# Approximate values from a learned model (not first-principles results)

LaIn11Pd in C2/m, no. 12
functional: ML-r2SCAN
bulk modulus K: 52 GPa

rutile-type IrO2(100)/cubic PbSe(100) interface
functional: ML-r2SCAN+rVV10 with HSE06 band edges
remark: this method failed a lab check
Schottky barrier height for electrons: 0.08 eV

(121) CrV2C2 surface in Immm, no. 71
functional: ML-r2SCAN
workfunction: 4.30 eV

(010) Zn2Ta2O7 surface in C2/m, no. 12
functional: ML-r2SCAN
valence band maximum below the vacuum level: 7.38 eV

C13H6F5NO2 in P-1
functional: ML-r2SCAN+rVV10
mh*: 8.7 m0

amorphous B53Ge38Ba9 oxide
functional: ML-r2SCAN+rVV10
remark: a learned potential made the glass
Young's modulus: 39.4 GPa

Na3P in Fm-3m, no. 225
functional: ML-r2SCAN
average electron effective mass: 0.155 m0

Cu in Fm-3m, dilute Zr solute
functional: ML-r2SCAN
ΔH_sol (elemental solute reference): 0.72 eV

La–Al–Ta–O glass (26 at.% La, 7.6 at.% Al, 4.6 at.% Ta and 61.8 at.% O)
functional: ML-r2SCAN
remark: a learned potential made the glass
formation energy E_f: -3.42 eV/atom

Na2Cd3SnO6 in C2/m
functional: ML-r2SCAN
average electron effective mass: 0.256 m0

Na4MgCl6 in Cmcm
functional: ML-HSE06
predicted band gap: 6.34 eV

BeSnSiO5 in P21/m, no. 11
functional: ML-r2SCAN
low-frequency dielectric constant: 7.8

Sr2La3Mg8Al3Ag4 in R3m, no. 160
functional: ML-r2SCAN
room-temperature resistivity: 67 μΩ·cm

Nb5N6 in P63/mcm
functional: ML-r2SCAN
average linear thermal expansivity at T = 300 K: 6.1 ppm/K

Ca2Ti2Ag4BS9 in P-1
functional: ML-r2SCAN
average electron effective mass: 2.62 m0

(110) BiCa2O4 surface in I41/a, no. 88
functional: ML-PBEsol
workfunction: 4.08 eV

Hf7Co2C4N5 in Fm-3m
functional: ML-r2SCAN
predicted band gap: 0.00 eV

PuCrMoO6 in P-1, no. 2
functional: ML-r2SCAN+U
predicted band gap: 0.76 eV

La2MgZn2 in Cmmm, no. 65
functional: ML-r2SCAN
enthalpy of formation: -0.27 eV/atom

TcSi2CN3 in Pnma, no. 62
functional: ML-r2SCAN
remark: without LO-TO splitting
highest Γ-point phonon frequency: 1295 cm^-1

K3NpS4 in P2/c, no. 13
functional: ML-r2SCAN+rVV10
average electron effective mass: 8.8 m0

HfZr2Pd in P4mm, no. 99
functional: ML-r2SCAN
shear modulus G: 47.9 GPa

Ra6PdRu2O12Cl2 in P-3m1, (0001) surface, from the bulk band edges
functional: ML-HSE06
valence band maximum below the vacuum level: 5.33 eV

Ta–Hf–O glass (22.5 at.% Ta, 7.1 at.% Hf and 70.4 at.% O)
functional: ML-r2SCAN with HSE06's shift
remark: a learned potential made the glass; this method failed a lab check
predicted Tauc-plot optical bandgap: 4.72 eV